Approximate values from a learned model.

tetragonal AlInMnSe4 (I-4); ML-r2SCAN+rVV10 and HSE06; total (electronic + ionic) dielectric constant 8.5
R-3m RbDyO2(0001) on P63/mmc MoS2(0001), fit 2; ML-r2SCAN+rVV10 with HSE06 band edges (remark: 4f levels left out); valence-band offset (film minus the substrate) 0.44 eV
orthorhombic GaHf (Pbcm); ML-r²SCAN; ωp 2.76 eV
4H-SiC/a-Ca0.8Sc0.2O1.1 interface; ML-r2SCAN with hybrid band edges (remark: a learned potential made the glass; this method failed a lab check); conduction band discontinuity (insulator relative to the semiconductor) -0.36 eV
TiNb2InC3 (R3m); ML-PBEsol; compression modulus 187 GPa
monoclinic Ca3B2N4 (C2/m); ML-r2SCAN+D4; compression modulus 87 GPa
melt-quenched amorphous hafnium barium zirconium silicon oxynitride (Ba/(Hf+Ba+Zr+Si) = 0.23, Zr/(Hf+Ba+Zr+Si) = 0.1, Si/(Hf+Ba+Zr+Si) = 0.1, N/(N+O) = 0.49); ML-r2SCAN+rVV10 (remark: a learned potential made the glass); energy of formation -2.53 eV/atom
orthorhombic ordered Sr0.4Ca0.6O (Pmmn); ML-r2SCAN+rVV10; formation energy per atom -3.15 eV/atom
trigonal La6Rb2O9 (P-31m); ML-r²SCAN; compression modulus 59 GPa
rhombohedral ThY4N5 (R-3m); ML-PBEsol; electron-phonon resistivity at 300 K 23.1 uOhm cm
monolayer BiOCl on VTe2; ML-r2SCAN+rVV10 with HSE06 band edges (remark: this method failed a lab check); Ec − EF at the interface 0.18 eV
monoclinic AgCu3O10Au2 (C2/m); ML-r²SCAN; G 33.4 GPa
Hf in Ni at 900 K; ML-r²SCAN; grain boundary segregation free energy -0.87 eV
single-layer phosphorene in contact with TaN(100); ML-r2SCAN+rVV10 with HSE06 band edges (remark: this method failed a lab check); Ec − EF at the interface 0.36 eV
monoclinic CoSeO4·H2O (C2/c), neutral V_O center, O-rich; ML-r2SCAN+U; E_form 1.40 eV
triclinic ZrAsSe (P1); ML-r²SCAN (remark: without LO-TO splitting); highest phonon wavenumber at q = 0 (without LO–TO splitting) 259 cm^-1